Calculated results with some random noise added

crystal	system	theory	remark	result
zinc-blende GaAs	diffusing Ca interstitials, q = +2	approximate HSE06	-	migration barrier (in all three dimensions) 1.16 eV
SnO	Si_i in the +2 charge state, tetragonal	approximate r2SCAN	r2SCAN's barrier changed by +0.76 eV from the smaller supercell to the larger, so it may not be converged in the cell's size; The r2SCAN search in 216 sites also met a path whose top is at only about 1.3 eV	kinetic barrier to long-range diffusion (within the (0 0 1) plane) 1.71 eV